Formula & Space group & Method & Estimated band gap [eV] \\
\hline
monoclinic Fe$_{4}$MnTi$_{3}$N$_{8}$ & #8 & ML-hybrid DFT (HSE06) & 0.12 \\
orthorhombic Ca$_{2}$SrBaS$_{4}$ & #74 & ML-DD-r2SCANH with spin-orbit coupling & 3.95 \\
tetragonal CdAgCsTe$_{2}$ & #119 & ML-hybrid DFT (HSE06) & 1.75 \\
triclinic Cr$_{17}$AsAl$_{6}$O$_{36}$ & #1 & ML-hybrid DFT (HSE06) & 2.24 \\
orthorhombic Mg$_{3}$GeMoO$_{8}$ & #51 & ML-hybrid DFT (HSE06) & 3.41 \\
hexagonal Ni$_{11}$Cu$_{2}$ZnLa$_{2}$Sr$_{18}$O$_{45}$ & #194 & ML-hybrid DFT (HSE06) & 2.28 \\
AgBi2RuO6 & R3 & ML-hybrid DFT (HSE06) & 1.67 \\
rhombohedral Fe$_{8}$Mn$_{3}$NiO$_{16}$ & #160 & ML-hybrid DFT (HSE06) & 1.89 \\